Machine-learning estimates, not calculations

4H-SiC [P63mc], In on Si's site next to vanadium (V, which isn't a vacancy) on Si's site / ML-predicted HSE06 (remark: shallow levels aren't counted) / ε(−/2−) − Ev: 2.58 eV
carbon [Fd-3m], interstitial Cr next to a substitutional Ge impurity / surrogate HSE06 (remark: shallow levels aren't counted) / ε(0/−) − Ev: 4.59 eV
rutile TiO2 [P42/mnm], Ag on Ti's site next to interstitial Li / ML-predicted HSE06 (remark: shallow levels aren't counted) / ε(+/0) − Ev: 0.51 eV
diamond cubic elemental silicon [Fd-3m], substitutional Se impurity next to a substitutional Ga impurity / surrogate HSE06 (remark: shallow levels aren't counted) / ε(+/0) − Ev: 0.97 eV
β-gallia [C2/m], interstitial Be next to a Li substitutional on Ga / ML-estimated HSE06 (remark: shallow levels aren't counted) / ε(+/0) − Ev: 0.84 eV
tungstenite (tungsten disulphide) [P6_3/mmc], Sn substitutional on W next to a Ca substitutional on W / ML-estimated HSE06 (remark: shallow levels aren't counted) / ε(−/2−) − Ev: 0.43 eV
fluorite calcium difluoride, Re substitutional on Ca next to a Nb substitutional on Ca / ML-HSE06 (remark: shallow levels aren't counted) / ε(+/0) − Ev: 6.9 eV
hexagonal lanthanum(III) oxide, Si substitutional on La next to a Re substitutional on La / ML-predicted HSE06 (remark: shallow levels aren't counted) / ε(2−/3−) − Ev: 4.77 eV
zinc-blende InP [F-43m], Ga on In's site next to a vacancy of In / estimated HSE06 (remark: shallow levels aren't counted) / ε(0/−) − Ev: 0.6 eV
wurtzite gallium(III) nitride, interstitial Cu next to a N vacancy defect / ML-HSE06 (remark: shallow levels aren't counted) / ε(+/0) − Ev: 2.36 eV
zinc-blende gallium(III) arsenide [F-43m], interstitial C next to a Ta substitutional on Ga / ML-estimated HSE06 (remark: shallow levels aren't counted) / ε(2+/+) − Ev: 0.3 eV
sapphire (aluminium oxide), Na substitutional on Al next to a Mg substitutional on Al / ML-estimated HSE06 (remark: shallow levels aren't counted) / ε(0/−) − Ev: 1.1 eV
α-quartz silicon dioxide [P3_221], Si vacancy defect next to a N substitutional on O / surrogate HSE06 (remark: shallow levels aren't counted) / ε(+/0) − Ev: 2.85 eV
hafnium zirconate [Pc], P substitutional on Zr next to a F substitutional on O, atomically ordered alloy / ML-HSE06 (remark: shallow levels aren't counted) / ε(2−/4−) − Ev: 5.14 eV
bixbyite indium sesquioxide, F substitutional on O next to a Be substitutional on In / ML-estimated HSE06 (remark: shallow levels aren't counted) / ε(+/0) − Ev: 0.75 eV
wurtzite beryllia, Be vacancy defect next to a Ca substitutional on Be / ML-HSE06 (remark: shallow levels aren't counted) / ε(+/0) − Ev: 1.21 eV